Machine-learning estimates, not calculations

GaAs (100) covered by NdZn (100) was studied in ML-predicted r²SCAN+rVV10 (remark: this method failed a lab check: work of separation), where its interface separation energy equals 2.5 J m-2.
Sc$_{4}$C$_{3}$ (110) covered by PtS (101) was studied in ML-predicted r²SCAN+rVV10, where its interface separation energy equals 2.84 J m-2.
Th$_{3}$P$_{4}$ (110) covered by CuAlTe$_{2}$ (110) was studied in ML-predicted r²SCAN+rVV10, where its interface separation energy equals 1.16 J m-2.
Pm-3m TiIr3(100) on R-3m Ti8C5(01-12) was studied in ML-predicted r²SCAN+rVV10, where its interface separation energy equals 4.84 J m-2.